Machine-learning estimates for materials that may not exist (not first-principles results):

Hf2TlInN (P-3m1) by ML-r2SCAN+rVV10 => estimated electronic band gap 0.00 eV
GeRuHfO6 (P42nm) by ML-DFT (r2SCAN) => estimated electronic band gap 0.68 eV
Sc6MnNi2Ru3 (P3) by ML-DFT (r2SCAN) => estimated electronic band gap 0.00 eV
InRh2S4 (Fd-3m) by ML-DFT (LDA) => estimated electronic band gap 0.00 eV
Sr30CdZnO32 (P4/mmm) by ML-DFT (r2SCAN) => estimated electronic band gap 3.21 eV
Mg3PtO2(BO3)2 (P21/m) by ML-DFT (r2SCAN) => estimated electronic band gap 2.50 eV
C14H19NO5S (P21) by ML-r2SCAN+rVV10 => estimated electronic band gap 4.13 eV
RbMg3Br7 (C2/m) by ML-r2SCAN+rVV10 => estimated electronic band gap 4.52 eV